Approximate values from a learned model (not calculations):

With ML-r²SCAN with hybrid band edges, we obtain for an InAs channel with an amorphous SiO1.45N0.36 dielectric (remark: a learned potential made the glass; this method failed a lab check) an electron barrier of 4.7 eV.

Calculations on Bi2Au6Ca (space group P3m1) with ML-r2SCAN meta-GGA yield a formation energy of -0.2 eV/atom.

With ML-r2SCAN meta-GGA, we obtain for ZnSc (space group Pnma) a plasma frequency of 3.1 eV.

With ML-r²SCAN+rVV10, we obtain for non-crystalline Bi0.6Ti0.25Si0.15Ox (remark: a learned potential made the glass) a formation energy of -2.2 eV/atom.

Calculations on ScMnO3 (space group P-1) (calculated at 300 K) with ML-r²SCAN+U yield an isotopically pure lattice thermal conductivity of 8 W/(m K).

With ML-r2SCAN meta-GGA, we obtain for Zr10NiGe6Pd (space group Pm) a bulk modulus of 136 GPa.

Calculations on amorphous Sr68Lu22Si10 oxide with ML-r²SCAN+rVV10 (remark: a learned potential made the glass) yield a formation energy of -3.2 eV/atom.

Calculations on substitutional hafnium on the scandium site (HfSc) in ScSb3Te6 (space group R-3m) with ML-HSE06 hybrid DFT (remark: further charges may be stable) yield a transition level above valence band (+1/0) of 1.0 eV.